Neural-network predictions for known or invented materials (not calculations):

When Ge3 La3 Zn1(010) surface in Imm2 is calculated with ML-r2SCAN, the work function is 2.56 eV. We ran ML-HSE06 on C₃₂H₃₄N₂O₂S₂ in P-1 and found that its electronic permittivity is 2.94. When a TaAs₂(20-1)/Ge₂As₂Te₅(0001) stack is calculated with ML-r²SCAN+rVV10 with HSE06 band edges (remark: this method failed a lab check), the electron barrier is 0.21 eV. We ran ML-r²SCAN with HSE06's shift on a-SiMgOxNy (Si:Mg = 59:41, O:N = 94:6) (remark: a learned potential made the glass; this method failed a lab check) and found that its estimated Tauc gap is 5.84 eV. When Al2 H9 Zr4 in P-1 is calculated with ML-HSE06, the estimated band gap is 0.00 eV. When Ga4 Ge4 La3 in Pm-3 is calculated with ML-r2SCAN, the bulk modulus is 70 GPa. When Al10 Co3 Ni2 Tb5 in P4₂mc is calculated with ML-PBEsol, the bulk modulus is 101 GPa. When Fe1 La16 Rh3 in Pm-3m is calculated with ML-r2SCAN, the formation energy is -0.17 eV per atom.